Estimates, from a fitted model

For each compound: ML-estimated a lattice parameter [Å]; ML-estimated formation energy [eV/atom]; ML-estimated thermal conductivity κ [W/m·K]
cubic CdCu (Pm-3m) 3.11 -0.04 170
trigonal Ca<sub>4</sub>Co<sub>5</sub>O<sub>12</sub> (P3c1) 5.46 -2.06 4.8
hexagonal C<sub>3</sub>Ga<sub>3</sub>La (P6<sub>3</sub>/mmc) 3.89 -0.17 7.1
tetragonal KMg<sub>4</sub>P<sub>3</sub> (P4/mmm) 4.28 -0.81 4.0
rhombohedral HO<sub>2</sub>Tm (R-3m) 4.10 -2.92 3.9
hexagonal Ti<sub>4.56</sub>Zr<sub>0.44</sub>Sn<sub>3</sub> (P6<sub>3</sub>/mcm) 8.0 -0.51 3.6
rhombohedral Cs<sub>4</sub>O<sub>24</sub>Te<sub>3</sub>V<sub>6</sub> (R-3c) 9.1 -2.09 1.2
hexagonal BO<sub>7</sub>VZn<sub>3</sub> (P-6) 8.6 -2.15 2.3
tetragonal B<sub>2</sub>BeO<sub>4</sub> (I-42d) 7.1 -2.87 45
Hg4Al6SeS12 (I-43m) 7.5 -0.96 0.9
tetragonal Cl<sub>4</sub>NaTl (I4<sub>1</sub>/a) 6.9 -1.24 0.77
tetragonal CuN (I4<sub>1</sub>/acd) 4.52 0.51 11
cubic InRh<sub>2</sub>Yb (Fm-3m) 5.81 -0.69 43
cubic Au<sub>3</sub>Sb (Pm-3m) 5.26 0.01 26
rhombohedral H<sub>6</sub>O<sub>6</sub>Te (R-3) 9.1 -1.05 2.0
cubic AuBiEr (F-43m) 6.5 -0.72 1.8
Cd0.98In0.02V2Se3.95 (Fd-3m) 11.6 -0.80 2.1
SmPtTl (P-62m) 7.6 -0.85 9
rhombohedral Cl<sub>6</sub>MnSn (R-3) 6.9 -1.30 1.2
Mn2.95Ga0.6Si0.4 (P63/mmc) 5.71 -0.21 6.3
In20Er10Co9 (P4/nmm) 6.8 -0.42 14
cubic Al<sub>2</sub>Dy<sub>6</sub>Ho<sub>3</sub> (Im-3m) 8.1 -0.22 3.6
SbLa2S4 (P4/nnc) 9.3 -1.82 1.0
hexagonal BaO<sub>3</sub>Ta (P6<sub>3</sub>/mmc) 4.39 -3.15 49
rhombohedral Ba<sub>2</sub>BrN (R-3m) 4.14 -1.52 1.2
AgCdF6Gd (P-31c) 5.96 -2.93 1.2
cubic La<sub>5</sub>Dy<sub>0.01</sub>Y<sub>0.99</sub>FeCuNiPt (Pm-3m) 9.5 -0.38 1.0
cubic Dy<sub>2</sub>H<sub>12</sub>O<sub>12</sub>Sr<sub>3</sub> (Ia-3d) 8.7 -2.06 1.6
pyrochlore Ho<sub>2</sub>O<sub>7</sub>Pb<sub>2</sub> 10.5 -2.34 1.6
tetragonal Ag<sub>2</sub>GeSe<sub>4</sub>Zn (I-4) 5.95 -0.40 0.62
Nb0.414Mo0.588Co1.958Sb0.04 (Fd-3m) 6.9 -0.13 12
rhombohedral B<sub>2</sub>CaNd<sub>2</sub>O<sub>7</sub> (R32) 8.5 -3.40 2.0